Formula  Theory  Remark  Result
Si₃N₄(101̄0) (P31c) on an Au₂O₃(010) (Fdd2) substrate  ML-r2SCAN+rVV10 with HSE06 band edges  -  electron barrier from Au₂O₃ into Si₃N₄ 3.90 eV
Fm-3m K2Te(110) on P42/mnm CoF2(110)  ML-r2SCAN+rVV10 with HSE06 band edges  -  electron barrier from CoF₂ into K₂Te -0.61 eV
GeTe(110) (Fm3̄m) on a BaAu₂P₄(001) (Fddd) substrate  ML-r2SCAN+rVV10 with HSE06 band edges  -  electron barrier from BaAu₂P₄ into GeTe 0.03 eV
Bi₂TeO₆(010) (Cmce) on a K₃As(0001) (P6₃/mmc) substrate  ML-r2SCAN+rVV10 with HSE06 band edges  -  electron barrier from K₃As into Bi₂TeO₆ 0.09 eV
ZnAl₂Se₄(100) (I4̄) on an InGaP₂(001) (P4̄m2) [zincblende (100)] substrate  ML-r2SCAN+rVV10 with HSE06 band edges  -  electron barrier from InGaP₂ into ZnAl₂Se₄ 0.00 eV
KF(100) (Fm3̄m) on a Ga₂O₃(011̄2) (R3̄c) substrate  ML-r2SCAN+rVV10 with HSE06 band edges  -  electron barrier from Ga₂O₃ into KF 1.33 eV
Sb₂Te₃(0001) (R3̄m) on an InGaO₃(101̄2) (P6₃/mmc) substrate  ML-r2SCAN+rVV10 with HSE06 band edges  -  electron barrier from InGaO₃ into Sb₂Te₃ 0.01 eV
Ag₂GeO₃(010) (P2₁2₁2₁) on a GaAs(100) (F4̄3m) substrate  ML-r2SCAN+rVV10 with HSE06 band edges  -  electron barrier from GaAs into Ag₂GeO₃ -0.83 eV
PbF₄(001) (I4/mmm) on an InGaP₂(100) (P4̄m2) [zincblende (110)] substrate  ML-r2SCAN+rVV10 with HSE06 band edges  -  electron barrier from InGaP₂ into PbF₄ -1.51 eV
Fm-3m CdF2(111) on Fdd2 PtF4(110)  ML-r2SCAN+rVV10 with HSE06 band edges  -  electron barrier from PtF₄ into CdF₂ 0.96 eV
BN(100) (F4̄3m) on a CaSb₂O₆(101̄2) (P3̄1m) substrate  ML-r2SCAN+rVV10 with HSE06 band edges  -  electron barrier from CaSb₂O₆ into BN 3.38 eV
Pa-3 PtAs2(100) on P4/nmm LiOH(001)  ML-r2SCAN+rVV10 with HSE06 band edges  -  electron barrier from LiOH into PtAs₂ -4.20 eV
CdCN₂(112̄0) (R3̄m) on a CaPtO₃(110) (Cmcm) substrate  ML-r2SCAN+rVV10 with HSE06 band edges  -  electron barrier from CaPtO₃ into CdCN₂ 0.26 eV
ZnF₂(101) (P4₂/mnm) on a Pt₂SO₇(110) (Pmn2₁) substrate  ML-r2SCAN+rVV10 with HSE06 band edges  -  electron barrier from Pt₂SO₇ into ZnF₂ 1.79 eV
Ga₂AsP(100) (P4̄m2) [zincblende (110)] on a Lu₂Ti₂O₇(100) (Fd3̄m) substrate, fit 3  ML-r2SCAN+rVV10 with HSE06 band edges  -  electron barrier from Lu₂Ti₂O₇ into Ga₂AsP 0.36 eV
ZnS(101̄0) (P6₃mc) [4H polytype] on a RbNdS₂(0001) (R3̄m) substrate  ML-r2SCAN+rVV10 with HSE06 band edges  4f levels left out  electron barrier from RbNdS₂ into ZnS -2.76 eV
SrCaSi(100) (Pnma) on a LaO₂(110) (I4/mmm) substrate  ML-r2SCAN+rVV10 with HSE06 band edges  -  electron barrier from LaO₂ into SrCaSi -0.48 eV
In₄Se₃(100) (Pnnm) on a CsPbF₃(100) (Pm3̄m) substrate  ML-r2SCAN+rVV10 with HSE06 band edges  -  electron barrier from CsPbF₃ into In₄Se₃ -1.34 eV
LiF(100) (Fm3̄m) on a ZrSiO₄(100) (I4₁/amd) substrate  ML-r2SCAN+rVV10 with HSE06 band edges  -  electron barrier from ZrSiO₄ into LiF 3.53 eV
AlInN₂(100) (Pmc2₁) [wurtzite (11-20)] on a SiO₂(110) (I4̄2d) substrate  ML-r2SCAN+rVV10 with HSE06 band edges  -  electron barrier from SiO₂ into AlInN₂ -2.62 eV
MgV₂O₆(001) (C2/m) on a BaHI(001) (P4/nmm) substrate  ML-r2SCAN+rVV10 with HSE06 band edges  -  electron barrier from BaHI into MgV₂O₆ -1.44 eV
MgCN₂(011̄2) (R3̄m) on a Cu₂ZnSnS₄(001) (I4̄) substrate, fit 2  ML-r2SCAN+rVV10 with HSE06 band edges  -  electron barrier from Cu₂ZnSnS₄ into MgCN₂ 1.98 eV
HfO₂(111) (Fm3̄m) on an InSb(110) (F4̄3m) substrate  ML-r2SCAN+rVV10 with HSE06 band edges  -  electron barrier from InSb into HfO₂ 1.85 eV
ZrO₂(110) (Fm3̄m) on a Rb₂PtCl₆(100) (Fm3̄m) substrate  ML-r2SCAN+rVV10 with HSE06 band edges  -  electron barrier from Rb₂PtCl₆ into ZrO₂ 2.52 eV
CdS(110) (F4̄3m) on a MnF₂(100) (P4₂/mnm) substrate  ML-r2SCAN+rVV10 with HSE06 band edges  -  electron barrier from MnF₂ into CdS -2.24 eV
Ca₃Ti₂O₇(100) (Cmc2₁) on a CaZn₂As₂(0001) (P3̄m1) substrate  ML-r2SCAN+rVV10 with HSE06 band edges  -  electron barrier from CaZn₂As₂ into Ca₃Ti₂O₇ -0.50 eV
Ga₂AsP(100) (P4̄m2) [zincblende (110)] on a Li₂AgSb(100) (F4̄3m) substrate  ML-r2SCAN+rVV10 with HSE06 band edges  -  electron barrier from Li₂AgSb into Ga₂AsP -0.13 eV
Cu₃TaSe₄(100) (P4̄3m) on a BaTe₃(101) (P4̄2₁m) substrate, fit 2  ML-r2SCAN+rVV10 with HSE06 band edges  -  electron barrier from BaTe₃ into Cu₃TaSe₄ 0.84 eV
SnF₄(001) (I4/mmm) on a Ba₂TiSi₂O₈(100) (P4bm) substrate  ML-r2SCAN+rVV10 with HSE06 band edges  -  electron barrier from Ba₂TiSi₂O₈ into SnF₄ -3.16 eV
InSbS₃(001) (Pnma) on a TbN(100) (Fm3̄m) substrate  ML-r2SCAN+rVV10 with HSE06 band edges  4f levels left out  electron barrier from TbN into InSbS₃ -0.37 eV
NaInS₂(101̄4) (R3̄m) on a BaZnO₂(011̄2) (P3₁21) substrate  ML-r2SCAN+rVV10 with HSE06 band edges  -  electron barrier from BaZnO₂ into NaInS₂ -0.96 eV
KH(110) (Fm3̄m) on an AgScSe₂(101̄2) (P3̄m1) substrate, fit 2  ML-r2SCAN+rVV10 with HSE06 band edges  -  electron barrier from AgScSe₂ into KH 1.34 eV